{"compound": "As₅₄S₂₅Si₂₁ glass", "method": "ML-HSE06", "remark": "a learned potential made the glass", "predicted electronic gap not counting tail states [eV]": 2.10}
{"compound": "(112̄0) rhombohedral La₃Pt₈In surface", "space_group": "R3m", "method": "ML-r²SCAN", "surface energy [J/m²]": 1.32}
{"compound": "Zr₃Cu₄Si₂/InGaAs₂(110) interface", "method": "ML-r2SCAN with HSE06 band edges", "remark": "this method failed a lab check", "n-SBH [eV]": -0.19}
{"compound": "monolayer tungsten disulfide/ruthenium(0001)", "method": "ML-r2SCAN+rVV10 with HSE06 band edges", "remark": "this method failed a lab check", "n-SBH [eV]": 0.78}
{"compound": "Hf3Ti6Cr2S13", "space_group": "P-1", "method": "ML-HSE06 + spin-orbit coupling", "electron effective mass [m0]": 1.55}
{"compound": "cubic Zr₆ZnGa", "space_group": "Fm3̄m", "method": "ML-GGA-PBEsol", "electrical resistivity at 300 K [μΩ·cm]": 53}
{"compound": "monoclinic Ti₃NbVO₁₁", "space_group": "P2₁/m", "method": "ML-r2SCAN+rVV10", "Tr(κ_L)/3 of the isotopically pure material at 300 K (BTE, r2SCAN functional) [W/mK]": 3.6}
{"compound": "Pna21 ZnSiN2(010) on F-43m BN(110), fit 2", "method": "ML-r2SCAN+rVV10", "remark": "this method failed a lab check", "work of separation W_sep [J/m²]": 1.14}
{"compound": "orthorhombic Co₂CuNi₁₁Pd₃", "space_group": "P222₁", "method": "ML-r²SCAN", "predicted E_g [eV]": 0.00}
{"compound": "amorphous Sb17Ge3Te80", "method": "an ML model of a learned potential", "density [g/cm³]": 5.99}
{"compound": "orthorhombic AgEu₃SiO₄Cl₃", "space_group": "Pmna", "method": "ML-r²SCAN", "electron effective mass [m0]": 0.56}
{"compound": "orthorhombic Ba₃PdAg", "space_group": "Cmcm", "method": "ML-r²SCAN", "plasma frequency [eV]": 2.61}